Values estimated by a neural network (not calculations):

We ran ML-r²SCAN+rVV10 on F-43m ZnS(110) on I4/mmm Ca4Sb2O(001) (remark: this method failed a lab check) and found that its work of separation is 0.5 J/m².

When Pm-3m VIr3(110) on I41/a SrMoO4(112) is calculated with ML-r²SCAN+rVV10 (remark: this method failed a lab check), the work of separation is 1.6 J/m².

We ran ML-r²SCAN+rVV10 on a trigonal lanthanum oxyselenide (0001)/hexagonal cadmium sulfide (10-10) junction (remark: this method failed a lab check) and found that its work of separation is 0.6 J/m².

We ran ML-r²SCAN+rVV10 on a trigonal tellurium (10-10)/half-Heusler niobium iron antimonide (100) junction (remark: this method failed a lab check) and found that its work of separation is 2.1 J/m².

When a cubic indium antimonide (110)/tetragonal zinc fluoride (100) junction is calculated with ML-r²SCAN+rVV10 (remark: this method failed a lab check), the work of separation is 0.5 J/m².

We ran ML-r²SCAN+rVV10 on a bcc lithium (100)/orthorhombic barium chloride (100) junction (remark: this method failed a lab check) and found that its work of separation is 0.4 J/m².

We ran ML-r²SCAN+rVV10 on a hexagonal tungsten disulfide (0001)/cubic ruthenium aluminide (100) junction (remark: this method failed a lab check) and found that its work of separation is 2.2 J/m².

When a tetragonal silver aluminum selenide (101)/tetragonal bismuth oxyselenide (103) junction is calculated with ML-r²SCAN+rVV10 (remark: this method failed a lab check), the work of separation is 0.9 J/m².